# Values estimated by a neural network for known or invented materials (not calculations)

Within ML-r2SCAN+rVV10, amorphous Si65Nb35 oxide (remark: a learned potential made the glass) is found to have a formation energy of -2.90 eV/atom.

Within ML-r2SCAN+rVV10, amorphous Si0.299B0.093C0.608:H (3 at.% H, 2.002 g/cc) (remark: a learned potential made the glass) is found to have a formation energy of 0.47 eV/atom.

Within ML-r2SCAN+rVV10, amorphous Lu58Ta25Mg17 oxide (remark: a learned potential made the glass) is found to have a formation energy of -3.46 eV/atom.

Within ML-r2SCAN+rVV10, amorphous indium-silver-niobium-silicon (58 at.% In, 24 at.% Ag, 9 at.% Nb and 9 at.% Si) (remark: a learned potential made the glass) is found to have a formation energy of 0.11 eV/atom.

amorphous Nb56Ti44 oxide was studied in ML-r2SCAN+rVV10 (remark: a learned potential made the glass), where its formation energy equals -3.03 eV/atom.

Within ML-r2SCAN+rVV10, amorphous Y-Sr-O (cation ratio Y:Sr = 71:29) (remark: a learned potential made the glass) is found to have a formation energy of -3.57 eV/atom.

Within ML-r2SCAN+rVV10, amorphous Si31.3Mg12.2O20.4N36.2 (remark: a learned potential made the glass) is found to have a formation energy of -1.75 eV/atom.

Within ML-r2SCAN meta-GGA, amorphous cobalt-iron-yttrium (92 at.% Co, 4 at.% Fe and 4 at.% Y) (remark: a learned potential made the glass) is found to have a formation energy of 0.07 eV/atom.

amorphous phosphorus-tellurium-selenium (5 at.% P, 9 at.% Te and 86 at.% Se) was studied in ML-r2SCAN+rVV10 (remark: a learned potential made the glass), where its formation energy equals 0.10 eV/atom.

Within ML-r2SCAN+rVV10, amorphous Al22.7Si19.3O29N29 (remark: a learned potential made the glass) is found to have a formation energy of -2.09 eV/atom.

amorphous silicon-tellurium-selenium (41 at.% Si, 27 at.% Te and 32 at.% Se) was studied in ML-r2SCAN+rVV10 (remark: a learned potential made the glass), where its formation energy equals -0.15 eV/atom.

Within ML-r2SCAN+rVV10, amorphous zinc-germanium-selenium (10 at.% Zn, 27 at.% Ge and 63 at.% Se) (remark: a learned potential made the glass) is found to have a formation energy of -0.27 eV/atom.

Within ML-r2SCAN meta-GGA, amorphous iron-zirconium-boron-phosphorus (60 at.% Fe, 5 at.% Zr, 21 at.% B and 14 at.% P) (remark: a learned potential made the glass) is found to have a formation energy of -0.15 eV/atom.

Within ML-r2SCAN+rVV10, amorphous silicon-nitrogen-oxygen-hydrogen (33 at.% Si, 22 at.% N, 10 at.% O and 35 at.% H, 2.627 g/cc) (remark: a learned potential made the glass) is found to have a formation energy of -0.76 eV/atom.

amorphous Ga36.2Ca9O37.8N17 was studied in ML-r2SCAN+rVV10 (remark: a learned potential made the glass), where its formation energy equals -1.75 eV/atom.

amorphous iron-titanium-zirconium-hafnium (56 at.% Fe, 18 at.% Ti, 15 at.% Zr and 11 at.% Hf) was studied in ML-r2SCAN meta-GGA (remark: a learned potential made the glass), where its formation energy equals 0.03 eV/atom.

Within ML-r2SCAN+rVV10, amorphous Hf-Ti-Y-O (cation ratio Hf:Ti:Y = 63:24:13) (remark: a learned potential made the glass) is found to have a formation energy of -3.67 eV/atom.

Within ML-r2SCAN+rVV10, amorphous indium-gallium-selenium (34 at.% In, 22 at.% Ga and 44 at.% Se) (remark: a learned potential made the glass) is found to have a formation energy of -0.45 eV/atom.

Within ML-r2SCAN+rVV10, amorphous Hf93Mg7 oxide (remark: a learned potential made the glass) is found to have a formation energy of -3.70 eV/atom.

Within ML-r2SCAN+rVV10, amorphous In-Sc-Sn-O (cation ratio In:Sc:Sn = 75:22:3) (remark: a learned potential made the glass) is found to have a formation energy of -2.21 eV/atom.

Within ML-r2SCAN+rVV10, amorphous scandium-selenium (28 at.% Sc and 72 at.% Se) (remark: a learned potential made the glass) is found to have a formation energy of -1.07 eV/atom.

Within ML-r2SCAN+rVV10, amorphous Hf-Ba-Si-Zr-O (cation ratio Hf:Ba:Si:Zr = 65:20:10:5) (remark: a learned potential made the glass) is found to have a formation energy of -3.60 eV/atom.

amorphous germanium-antimony-tellurium-selenium (36 at.% Ge, 34 at.% Sb, 24 at.% Te and 6 at.% Se) was studied in ML-r2SCAN+rVV10 (remark: a learned potential made the glass), where its formation energy equals 0.09 eV/atom.

Within ML-r2SCAN+rVV10, amorphous Zn-B-Zr-O (cation ratio Zn:B:Zr = 49:40:11) (remark: a learned potential made the glass) is found to have a formation energy of -2.29 eV/atom.

amorphous tantalum-silicon-nitrogen (4 at.% Ta, 77 at.% Si and 19 at.% N, 2.216 g/cc) was studied in ML-r2SCAN+rVV10 (remark: a learned potential made the glass), where its formation energy equals -0.10 eV/atom.

Within ML-r2SCAN+rVV10, amorphous Al94Mg6 oxynitride with 59% N (remark: a learned potential made the glass) is found to have a formation energy of -2.05 eV/atom.

amorphous gallium-germanium-arsenic-boron (19 at.% Ga, 7 at.% Ge, 26 at.% As and 48 at.% B) was studied in ML-r2SCAN+rVV10 (remark: a learned potential made the glass), where its formation energy equals 0.03 eV/atom.

Within ML-r2SCAN+rVV10, amorphous Mg-B-La-Sr-O (cation ratio Mg:B:La:Sr = 61:25:8:6) (remark: a learned potential made the glass) is found to have a formation energy of -2.96 eV/atom.

Within ML-r2SCAN+rVV10, amorphous Ta-Y-O (cation ratio Ta:Y = 66:34) (remark: a learned potential made the glass) is found to have a formation energy of -3.32 eV/atom.

amorphous Si57Sr43 oxide was studied in ML-r2SCAN+rVV10 (remark: a learned potential made the glass), where its formation energy equals -3.18 eV/atom.

Within ML-r2SCAN+rVV10, amorphous germanium-antimony-tellurium-selenium (43 at.% Ge, 14 at.% Sb, 17 at.% Te and 26 at.% Se) (remark: a learned potential made the glass) is found to have a formation energy of -0.01 eV/atom.

amorphous Zn66Ag18W16 oxide was studied in ML-r2SCAN+rVV10 (remark: a learned potential made the glass), where its formation energy equals -1.60 eV/atom.